Rough figures, taken from calculations and perturbed at random.

The approximate HSE06+SOC electron barrier from the first layer into the second for the interface of AlGaN (Al fraction 0.75) with AlGaN (Al fraction 0.625) (substrate: AlN(0001)) is -0.05 eV.
[approximate HSE06+SOC] The hole barrier from the first layer into the second for the interface of In₀.₁₈₇₅Ga₀.₈₁₂₅As₀.₆₈₇₅P₀.₃₁₂₅ with InGaP (In fraction 0.375) (substrate: In₀.₃₇₅Ga₀.₆₂₅P(001)) is 0.4 eV.
The electron barrier from the lower sheet into the upper for Mo0.25W0.75Te2 on MoTe2, according to approximate r²SCAN+rVV10 with HSE06 band edges, is 0.39 eV.
Based on approximate HSE06, the migration barrier (in all three dimensions) for the tellurium–vacancy pair moving on the arsenic sublattice in zinc blende AlAs (doubly positive) (remark: The guest and the vacancy have formal charges of one sign, so they may repel, and be kept together only by the definition) is estimated at about 2.15 eV.
For the segregation energy (from the interior of Ge) for nitrogen occupying the germanium site at the interface of GaAs grown on (001)-oriented germanium (1.55×10¹⁴ per cm²), the approximate r²SCAN value is -0.3 eV.
Applied to the ZnO (101̄0)–CaSn₃ interface (remark: this method failed its lab check), approximate r²SCAN with HSE06 band edges gives the electron barrier as about -0.26 eV.
Turning to germanium substituting for aluminum neighboring yttrium substituting for aluminum (Ge_{Al}–Y_{Al}) in α-Al₂O₃ (No. 167), the approximate r²SCAN transition level above valence band (+1/-1) amounts to 4.90 eV.
Property: binding energy (positive if they attract) (between neutral defects); system: vanadium substituting for silicon neighboring a native carbon interstitial in 4H-SiC; approximate HSE06 value: about 2.01 eV.
If you need the partition energy (inside Si0.5Ge0.5 less inside Ge) for Sb in place of Ge or Si at the interface of Si0.5Ge0.5 on Ge(001) (1.55×10¹⁴ per cm²) (remark: the alloy is an ordered stand-in), approximate r²SCAN gives about -0.23 eV.
Evaluating the unrelaxed work of separation for monolayer SnS supported on PtTe with approximate r²SCAN+rVV10 gives 0.2 J/m².
For reference, the approximate r²SCAN solute-vacancy binding energy (positive if they attract) for Ag migration by the vacancy mechanism in Ir (Fm-3m, fcc, on Ir's site, paired with a vacancy of Ir) is about 0.15 eV.
The approximate r²SCAN functional places the binding energy (positive if they attract) (Si_Ga(+1) + F_i(0) → Si_Ga–F_i(+1)) for Si on Ga's site next to interstitial F in InGaZnO4 (P2/m, an ordered alloy) (remark: Si_Ga–F_i can rearrange into a lower defect; F_i can rearrange into a lower defect) at about -0.2 eV.
The approximate HSE06 value of the binding energy (positive if they attract) (Fermi level at mid-gap) for chlorine substituting for oxygen neighboring tantalum substituting for zirconium (Cl_{O}–Ta_{Zr}) in monoclinic ZrO₂ (No. 14) is about -0.03 eV.
The approximate HSE06 shift of the band offsets (In0.5Al0.5P less In0.5Ga0.5P) for As incorporated on the P sublattice at the In₀.₅Al₀.₅P-on-In₀.₅Ga₀.₅P(001) interface (1.55×10¹⁴ per cm²) is about -0.01 eV.
In this work, the electron barrier from the lower sheet into the upper for the 2D heterostructure Bi₂Se₃/HfNBr at the approximate r²SCAN+rVV10 with HSE06 band edges level is -1.62 eV.
Turning to Fm3̄m Au (100) on top of P2₁/c NdSe₂ (100) (remark: this method failed a lab check: a barrier's change between two metals on one substrate; 4f levels left out), the approximate r²SCAN+rVV10 with HSE06 band edges hole barrier amounts to 0.6 eV.
